At the ML-hybrid DFT (HSE06) level, NaVI6 (#162) shows an estimated energy gap of 0.1 eV. At the ML-r²SCAN+rVV10 level, the VAu2Te3 bilayer (remark: this method failed a lab check) shows a work of adhesion (W_ad) of 0.38 J m-2. According to ML-r²SCAN+rVV10, the (11-1) Mg6Cd2O surface (#8) has a surface energy γ of 0.8 J m-2. According to ML-r²SCAN+rVV10, Al0.65Hf0.22P0.13O1.74 glass (remark: a learned potential made the glass) has a density ρ of 4.7 g/cm³.